These calculated values have been blurred a little, so none is exact

Q: What does approximate HSE06 give for a nearest-neighbor pair of a nitrogen vacancy and beryllium in place of one boron atom in hexagonal BN?
A: The pair binding energy at total charge 0 is 2.31 eV.

Q: What does approximate HSE06 give for a nearest-neighbor pair of a Ga atom occupying an Al site and B in place of one Al atom in wurtzite AlN (P63mc)?
A: The E_B (neutral) is -0.27 eV.

Q: What does approximate HSE06 give for the first-neighbour pair formed by a vacancy on the Si sublattice and an empty Si lattice site in zinc-blende SiGe (an ordered alloy) (remark: v_Si–v_Si(+1) can rearrange into a lower defect; v_Si–v_Si can rearrange into a lower defect)?
A: The binding energy (positive if they attract) (v_Si(0) + v_Si(+1) → v_Si–v_Si(+1)) is 0.62 eV.

Q: What does approximate HSE06 give for one C atom in place of a host Si atom directly beside the C interstitial in 4H-SiC?
A: The binding energy for E_F pinned at mid-gap is 3.33 eV.

Task: estimate the approximate HSE06 result for Ti on Hf's site next to a vacancy of O in zircon-type HfSiO4.
Answer: neutral-state association energy 0.13 eV

Q: What does approximate HSE06 give for substitutional Si on the Al sublattice next to the O vacancy in θ-Al2O3?
A: The pair binding energy for a Fermi level at mid-gap is 0.41 eV.

Q: What does approximate HSE06 give for the Ag_Cd-V_Cd pair in zinc-blende CdTe (remark: Ag_Cd–v_Cd can rearrange into a lower defect)?
A: The E_B (neutral) is 0.38 eV.

Task: estimate the approximate HSE06 result for the Ga interstitial immediately neighbouring C on the N sublattice in wurtzite GaN (P63mc).
Answer: binding energy (attraction positive) for C_N(-1) + Ga_i(+1) → C_N–Ga_i(0) 1.69 eV

Task: estimate the approximate HSE06 result for a single B atom replacing Si in the first coordination shell of interstitial H in sinoite (Si2N2O) (remark: B_Si–H_i(-2) is lower with its parts further apart).
Answer: binding energy of the complex formed via B_Si(-1) + H_i(-1) → B_Si–H_i(-2) -0.7 eV

Q: What does approximate HSE06 give for the Al_Ti-Nb_Ti pair in anatase TiO2 (I41/amd) (remark: the host may rearrange around Al_Ti–Nb_Ti(+2); the host may rearrange around Al_Ti(+1))?
A: The binding energy (positive if they attract) (Fermi level at the host's own trapped hole's level) is 0.24 eV.

Task: estimate the approximate HSE06 result for Al on Zn's site next to a vacancy of Ga in InGaZnO4 (P2/m) (an ordered alloy) (remark: the host may rearrange around Al_Zn–v_Ga(+1); Al_Zn–v_Ga can rearrange into a lower defect; the host may rearrange around v_Ga(0); v_Ga can rearrange into a lower defect).
Answer: binding energy associated with Al_Zn(+1) + v_Ga(0) → Al_Zn–v_Ga(+1) 0.47 eV

Task: estimate the approximate HSE06 result for S on O's site next to a vacancy of O in alpha-quartz SiO2 (P3221).
Answer: binding energy (positive if they attract) (between neutral defects) 0.55 eV